Formula & Space group & Theory & Remark & Result \\
\hline
hexagonal PrBe$_2$ & P6$_3$/mmc & ML-DFT (r2SCAN) & - & heat of formation 0.05 eV/atom \\
polar orthorhombic hafnia-type ZrO$_2$(110)/Al$_3$Sc(111) interface & - & ML-r2SCAN+rVV10 with HSE06 band edges & - & electron injection barrier 1.42 eV \\
Y0.5Bi0.5ScO3/KTa0.25Sb0.75O3 on KTaO3(001) & - & an ML model of a dielectric-dependent hybrid + spin-orbit coupling & this method failed a lab check & conduction-band edge of KTa$_{0.25}$Sb$_{0.75}$O$_3$ above that of Y$_{0.5}$Bi$_{0.5}$ScO$_3$ -2.69 eV \\
Ge$_{12}$As$_7$Se$_{63}$S$_{18}$ glass (at.%) & - & ML-r2SCAN+rVV10 & a learned potential made the glass & Young's modulus of elasticity 12.2 GPa \\